Estimates, from a fitted model

For each compound: ML-estimated rigidity modulus [GPa]; ML-estimated Debye temperature [K]
fluorine (P63/mmc, hexagonal) 3.49 156
GaKSe6Si2 13.6 202
Ni2P2TiZn 73 432
FeH6Ti 56 652
Ca2FeCuSO3 49.7 417
Mg0.97Mn0.03H2O2 36.7 572
B6O24Pb12ZnZr 25.2 246
AlC4GeTi6 (P63/mmc, hexagonal) 134 734
ClO3ScSe (P21/c, monoclinic) 22.4 309
Si0.15Ga0.85 25.3 263
As3Lu3O16Pt2 58 373
Pd2Sb2TiZn 38.4 260
Dy3O2 59 307
Al8Cr4Tm 76 505
NaBr0.5Cl0.5 13.0 257
EuZr2 21.9 192